Surrogate-model predictions

Fm-3m Ag(111) on Pa-3 PdAs2(111) / ML-estimated r²SCAN+rVV10 / interface separation energy: 1.83 J m⁻²
half-Heusler VFeSb(100) with a fcc Cu(111) overlayer / ML-estimated r²SCAN+rVV10 (remark: this method failed a lab check: work of separation) / interface separation energy: 2.56 J m⁻²
Pnma NiGe(001) on I4/mmm BaO2(110) / ML-estimated r²SCAN+rVV10 (remark: this method failed a lab check: work of separation) / interface separation energy: 0.73 J m⁻²
rhombohedral RbTmO2(10-14) with a hexagonal Zr3Al3C5(0001) overlayer / ML-estimated r²SCAN+rVV10 (remark: this method failed a lab check: work of separation) / interface separation energy: 1.52 J m⁻²
Al(111) in contact with Sr-terminated SrHfO3(101) / ML-estimated r²SCAN+rVV10 (remark: this method failed a lab check: a work of adhesion's change between two substrates) / work of interfacial separation per unit area: 1.19 J m⁻²
tetragonal Ag2BaGeS4(110) with a face-centered cubic Ag(111) overlayer / ML-estimated r²SCAN+rVV10 (remark: this method failed a lab check: work of separation) / interface separation energy: 1.04 J m⁻²
tetragonal InGaP2(001) [zincblende (100)] with an orthorhombic InS(100) overlayer / ML-estimated r²SCAN+rVV10 / interface separation energy: 0.85 J m⁻²
rhombohedral SbI3(0001) with a fcc Pd(111) overlayer / ML-estimated r²SCAN+rVV10 (remark: this method failed a lab check: work of separation) / interface separation energy: 1.04 J m⁻²
stannite Cu2CdGeTe4(110) with a cubic Ba3SnO(110) overlayer / ML-estimated r²SCAN+rVV10 (remark: this method failed a lab check: work of separation) / interface separation energy: 1.36 J m⁻²
orthorhombic IrGe(101) with an orthorhombic Co2Si(101) overlayer / ML-estimated r²SCAN+rVV10 / interface separation energy: 4.75 J m⁻²
tetragonal SmSF(001) with a monoclinic HfSe3(001) overlayer / ML-estimated r²SCAN+rVV10 / interface separation energy: 0.29 J m⁻²
triclinic Fe3Al2Si3(001) with a body-centered tetragonal In(001) overlayer / ML-estimated r²SCAN+rVV10 (remark: this method failed a lab check: work of separation) / interface separation energy: 2.29 J m⁻²
cubic GaP(100) with an orthorhombic LaScO3(100) overlayer / ML-estimated r²SCAN+rVV10 / interface separation energy: 1.03 J m⁻²
P41212 TeO2(101) on Fm-3m PbTe(100) / ML-estimated r²SCAN+rVV10 / interface separation energy: 0.52 J m⁻²
cubic GaP(110) with a trigonal SnSe2(0001) overlayer / ML-estimated r²SCAN+rVV10 / interface separation energy: 0.2 J m⁻²
rhombohedral La2GeI2(0001) with a β-BaO2H2(001) overlayer / ML-estimated r²SCAN+rVV10 / interface separation energy: 0.28 J m⁻²
D8m V5Si3(101) with a cubic Ir(111) overlayer / ML-estimated r²SCAN+rVV10 / interface separation energy: 5.54 J m⁻²
rhombohedral RbLaS2(0001) with a fcc Pd(110) overlayer / ML-estimated r²SCAN+rVV10 (remark: this method failed a lab check: work of separation) / interface separation energy: 0.35 J m⁻²
P63/mmc Ta2AlC(0001) on R-3c LaCuO3(01-12) / ML-estimated r²SCAN+rVV10 / interface separation energy: 8.11 J m⁻²
rhombohedral LaAlO3(11-20) with an orthorhombic Sr2SnS4(100) overlayer / ML-estimated r²SCAN+rVV10 / interface separation energy: 0.75 J m⁻²
antiperovskite K3OI(100) with a cubic AlP(100) overlayer / ML-estimated r²SCAN+rVV10 / interface separation energy: 2.44 J m⁻²
hexagonal ZnS(10-10) with a rhombohedral LaCuO2(01-12) overlayer / ML-estimated r²SCAN+rVV10 / interface separation energy: 0.81 J m⁻²
MoSi2-type TaNi2(001) with a hexagonal Hf5Ge3(10-10) overlayer / ML-estimated r²SCAN+rVV10 / interface separation energy: 4.63 J m⁻²
orthorhombic ScGe(010) with a cubic ZrIr3(111) overlayer / ML-estimated r²SCAN+rVV10 / interface separation energy: 3.25 J m⁻²